Within ML-r²SCAN and HSE06, Ca$_{3}$Ni$_{2}$O$_{4}$Cl$_{2}$ (I4/mmm) is found to have a static dielectric constant of 12.0.

Within ML-r²SCAN+rVV10 and HSE06, Na$_{2}$TcI$_{6}$ (P2$_{1}$/c) is found to have a static dielectric constant of 7.9.

K$_{3}$Ta$_{2}$Te$_{4}$BrO$_{17}$ (Pnma) was studied in ML-r2SCAN, where its static dielectric constant equals 27.1.

Within ML-r²SCAN+D4, Te$_{3}$SO$_{8}$ (P$\bar{1}$) is found to have a static dielectric constant of 19.0.